A fitted model's guesses for known or invented materials:

Q: What does ML-r2SCAN give for Ba6AlSi2Ag3 (space group P21/m)?
A: The lowest principal unscreened plasma frequency is 0.90 eV.

Task: estimate the ML-r2SCAN result for Mo4CO2F (space group P2/m).
Answer: lowest principal unscreened plasma frequency 1.51 eV

Q: What does ML-r2SCAN give for Hf2Pd9Au (space group P4/mmm)?
A: The lowest principal unscreened plasma frequency is 2.75 eV.

Task: estimate the ML-r2SCAN result for Sc6Pd5Ge (scandium palladium germanide) (space group I4mm).
Answer: lowest principal unscreened plasma frequency 3.42 eV